Surrogate-model predictions (not simulated directly):

According to ML-r²SCAN with HSE06 band edges, N$_{O}$ in orthorhombic Na$_{4}$Li$_{3}$CdP$_{3}$S$_{2}$O$_{19}$ in Pnma (remark: further charges may be stable) has a transition level above valence band (0/-1) of 2.42 eV.

At the ML-HSE06 hybrid DFT level, Pb vacancy in MgPb2O3 in Pnma (remark: further charges may be stable) shows a transition level above valence band (0/-1) of 0.49 eV.

At the ML-r²SCAN with HSE06 band edges level, a vanadium atom occupying a Pb lattice site in monoclinic PbPoO$_{3}$ in Cc (remark: further charges may be stable) shows a transition level above valence band (0/-1) of 2.80 eV.

According to ML-r²SCAN with HSE06 band edges, As on N's site in Mg8B5N10I in Imma (remark: further charges may be stable) has a transition level above valence band (0/-1) of 3.86 eV.

According to ML-HSE06 hybrid DFT, N$_{Se}$ in tetragonal Ga$_{2}$TeSe$_{2}$ in I4$_{1}$md (remark: further charges may be stable) has a transition level above valence band (0/-1) of 0.63 eV.

According to ML-DD-RSH-CAM, Al on Si's site in Ga2SiSe in I-42d (remark: further charges may be stable) has a transition level above valence band (0/-1) of 0.09 eV.

According to ML-r²SCAN+rVV10 with HSE06 band edges, Co$_{In}$ in monoclinic Cu$_{2}$InGaTe$_{2}$Se$_{2}$ in C2 (remark: further charges may be stable) has a transition level above valence band (0/-1) of 0.22 eV.

At the ML-r²SCAN with HSE06 band edges level, O$_{P}$ in monoclinic RhSbP in P2$_{1}$/c (remark: further charges may be stable) shows a transition level above valence band (0/-1) of 0.36 eV.

According to ML-HSE06 hybrid DFT, Si on P's site in YP5 in P21/m (remark: further charges may be stable) has a transition level above valence band (0/-1) of 0.22 eV.

According to ML-HSE06 hybrid DFT, B$_{Si}$ in monoclinic SiO$_{2}$ in C2/c (remark: further charges may be stable) has a transition level above valence band (0/-1) of 1.79 eV.

At the ML-HSE06 hybrid DFT level, Mg$_{Er}$ in orthorhombic ErCuS$_{2}$ in Pnma (remark: further charges may be stable; 4f levels left out) shows a transition level above valence band (0/-1) of 0.08 eV.

According to ML-HSE06 hybrid DFT, Ga$_{Ti}$ in hexagonal TiC in P6$_{3}$mc (remark: further charges may be stable) has a transition level above valence band (0/-1) of 0.09 eV.